Surrogate-model predictions for possibly hypothetical materials (not simulated directly):

## NaPdF3 (Pnma)
ML-DD-r2SCANH with spin-orbit coupling results
predicted energy gap: 4.58 eV

## IrRhCo$_{6}$ (P$\bar{6}$m2)
ML-r²SCAN results
resistivity ρ at 300 K: 13.1 μΩ-cm

## Cs3AcNb2O8 (P-3m1)
ML-r²SCAN results
effective mass of a hole (m*$_{h}$): 7.0 m_e

## Tl$_{2}$Rb$_{2}$Te$_{2}$S (C2/m), S vacancy, at the chemical potential limit most favorable to the defect
ML-r2SCAN+rVV10 with HSE06 band edges results
remark: further charges may be stable
formation energy with the Fermi level at midgap: 0.59 eV

## amorphous Ta$_{17.5}$La$_{7.9}$Al$_{7.6}$O$_{67}$
an ML model of a learned potential results
ρ: 6.09 g cm⁻³

## AgY$_{5}$Te$_{8}$ (I$\bar{4}$)
ML-r2SCAN+rVV10 results
heat of formation: -1.46 eV per atom

## Sr14HgBeO16 (P4/mmm)
an ML model of an optimally tuned hybrid with spin-orbit coupling results
predicted energy gap: 3.20 eV

## FrRbCo2Cl8 (P-1)
ML-r2SCAN+U+rVV10 results
effective mass of a hole (m*$_{h}$): 8.4 m_e